Rough figures, taken from calculations and perturbed at random

At the approximate HSE06 level, Si substituting for C next to substitutional Sn on the C sublattice in C in Fd-3m shows a CBM-referenced depth of ε(+1/0) of 4.1 eV.
According to approximate HSE06, C on O's site in HfZrO4 in Pc (an ordered alloy) has a depth of the +3/+2 level below the CBM of 2.78 eV.
At the approximate HSE06 level, the Nb-on-Hf substitution adjacent to one La atom in place of a host Hf atom in monoclinic HfO2 shows a 0/-1 level below the conduction band minimum of 2.05 eV.
According to approximate HSE06, Al on Si's site next to Sn on Si's site in silicon (remark: Al_Si–Sn_Si(0) may not be converged) has a transition level below conduction band (0/-1) of 1.12 eV.
At the approximate HSE06 level, a complex of carbon at a nitrogen site and yttrium on the aluminum site in wurtzite AlN in P63mc shows an energy of the +3/0 transition below the conduction band bottom of 4.95 eV.
According to approximate HSE06, one C atom in place of a host N atom paired with the C_N substitutional defect at nearest-neighbour distance in h-BN in P63/mmc has an energy of the +1/0 transition below the conduction band bottom of 4.86 eV.
At the approximate HSE06 level, fluorine substituting for carbon paired with scandium in place of one silicon atom in 4H-SiC shows a +1/0 thermodynamic level below the CBM of 1.34 eV.